Formula & Symmetry & Case & Method & Work function [eV] \\
\hline
PuHf4Pt8 & R-3m & (0001) surface & ML-r2SCAN+rVV10 & 3.77 \\
Ba2RhZn (0001) & P6_3/mmc, No. 194 & - & ML-r2SCAN+rVV10 & 2.55 \\
TiIr2Zn & Fm-3m & (111) surface & ML-r2SCAN & 4.28 \\
Sc4Ga2CN (10-11) & P-3m1, No. 164 & - & ML-r2SCAN & 3.22 \\
HfCoSi (210) & Pnma, No. 62 & - & ML-r2SCAN & 4.31 \\
PtTi2Ni3 & P4/mmm & (100) surface & ML-r2SCAN & 4.18 \\
LiGaSn (210) & F-43m, No. 216 & - & ML-r2SCAN & 3.94 \\
PdZrOs2Fe2V2 (112) & P-4m2, No. 115 & - & ML-r2SCAN & 4.33 \\